Estimates, from a fitted model

# ML-estimated bulk modulus [gigapascals]; ML-estimated total thermal conductivity [W/(m K)]
PtSe(SH)6, 16.6 1.84
RbYI4, 11.2 0.56
TmIrSi3, 143 18.3
La2N3, 104 3.09
YGa3, 73 41.8
Al1.002Fe0.0028In0.0002HO2, 151 10.9
RbZnO2, 58 2.79
Lu0.8Gd0.2VO4, 138 6.6
Nd3Gd2Te, 42.6 3.87
Pr3H8, 72 4.16
CsFe(SiO3)2, 57 3.13
NdAgO2, 101 4.73
MnBH5, 31.7 3.70
Nb2.82Ta0.18Sn0.9, 163 10.2
GeTa2Se6, 42.5 1.80
RhGaO3, 231 9.9
As1.62Bi0.38O3 (R-3m, #166), 35.3 1.36
Sr3InCoO6, 130 1.70
Fe1.17Hf0.1F2.83, 87 2.53
CuAg2, 115 334
RbEu(FeSb)4, 41.5 1.79
Ga3Al2, 67 75
La5Sn0.5Ti4.5O17.05, 155 1.60
TaFe8Pd3 (P6_3/mmc, #194), 168 16.4
Cr3N, 225 9.0
Sb7S3, 39.9 1.17
C0.98B0.02, 388 846
Ga3C4, 115 10.5
SrScNi2Sn2, 76 11.9
Nd3Ga5SnO14, 141 2.02
Mn4V2O9, 115 2.88
Yb3Ge6Pt4, 124 10.3